Machine-learning estimates, not calculations

β-Ga2O3, Mn on interstitial sites in charge state +4
functional: ML-r2SCAN
migration barrier: 1.19 eV

SiC (P63mc), O substituting Si and migrating via a Si vacancy in charge state +1, 4H
functional: surrogate r2SCAN
migration barrier: 7.04 eV

monoclinic ZrO2, I on interstitial sites, q = -1
functional: surrogate HSE06
hopping barrier for long-range diffusion: 1.7 eV

SiO2, +1 state of the interstitial F atom, α-quartz
functional: ML-estimated r2SCAN
energy barrier for diffusion (excluding formation): 1.09 eV

C, C-site Mn with an adjacent C vacancy in the +2 charge state, diamond-cubic
functional: ML-predicted r2SCAN
energy barrier for diffusion (excluding formation): 8.45 eV

Si, Ca_Si with a neighbouring V_Si carrying total charge 0, diamond-cubic
functional: ML-r2SCAN
migration barrier: 2.17 eV

rutile TiO2, Be_Ti with a neighbouring V_Ti, q = -6
functional: ML-r2SCAN
migration barrier: 1.5 eV

Si3N4 (P63/m), Nb migration by the interstitial mechanism, β-phase, charge +3
functional: ML-r2SCAN
migration barrier: 0.8 eV

rutile SnO2, interstitially diffusing Fe in charge state +3
functional: surrogate r2SCAN
migration barrier: 0.61 eV

GaAs (F-43m), As-site Cl with an adjacent As vacancy with charge +3, zinc-blende
functional: estimated r2SCAN
migration barrier: 2.3 eV

ZnO (P63mc), P_Zn–V_Zn pair [-1], wurtzite
functional: ML-predicted HSE06
energy barrier for diffusion (excluding formation): 2.53 eV

WS2 (P63/mmc), La in interstitial configuration in the +1 charge state, bulk 2H
functional: ML-r2SCAN
activation energy for migration: 1.49 eV